crystal  space group  theory  result
silicon(IV) iodide  #65  ML-r²SCAN+rVV10  average electron effective mass 0.94 m₀
Y₂NiB₄RuRh₃  #69  ML-r2SCAN meta-GGA  ħω_p 3.32 eV